formula & space group & theory & E$_{ads}$ of CO (r2SCAN) [eV] \\
\hline
(100)-oriented monoclinic RaAgAuGeS$_4$ surface & C2 & ML-DFT-r2SCAN & -0.40 \\